Estimates, from a fitted model

Columns: ML-estimated Debye temperature Θ_D [K]; ML-estimated T_m [K]; ML-estimated volume per atom V₀ [Å³ per atom]; ML-estimated incompressibility [GPa]; ML-estimated thermal conductivity [W/mK]
NiLa, 170, 1138, 22.9, 53, 19
AlP0.4Sb0.6, 351, 1497, 25.2, 70, 16
MgTiNi1.92Pd0.08Sb2, 357, 1347, 17.60, 100, 3.5
LaIrO4Zr2, 378, 2379, 14.45, 170, 4.6
Mn0.8V0.2Pd2Pb, 171, 1190, 16.84, 110, 11
Ti-Ni-Sn compound Ti2.5Ni2Sn0.5, 359, 1603, 14.66, 150, 11
Ba3TeP2, 196, 1585, 35.5, 35, 1.0
Cr-Nb-Zr compound CrNbZr, 298, 1872, 17.80, 150, 17
Gd-Ru-Sn compound GdRuSn3, 229, 1375, 22.6, 90, 9
Hf6In2TePb3Se17, 178, 1366, 26.2, 38, 0.65
Mg(AlP)6, 499, 2036, 20.5, 80, 11
NiSb3, 239, 947, 23.1, 90, 21
EuV4Ge8, 397, 1500, 16.29, 110, 3.1
Ga-Mo-Pd compound GaMoPd2, 285, 1552, 14.65, 190, 20
In-Au compound In0.8Au0.2, 143, 491, 24.4, 53, 37
Ba0.89Ir4P11.52Sb0.48, 388, 1793, 16.65, 160, 7.6